A fitted model's guesses.

| formula | space group | system | functional | result |
|---|---|---|---|---|
| Ta3Tm2Dy2C5 | Pnma | (101) slab | an ML model of the study of adsorption in HSE06 (starting from r2SCAN's structures) | CO adsorption energy (HSE06) -2.9 eV |
| NiPdTe3 | R-3m | (0001) slab | ML-r²SCAN | OOH adsorption energy (r2SCAN) 4.4 eV |